formula  symmetry  method  universal anisotropy factor AU
ThV2Ti20  Immm  ML-DFT-r2SCAN  0.277
GaMo₂Ti  #63  ML-DFT-r2SCAN  0.37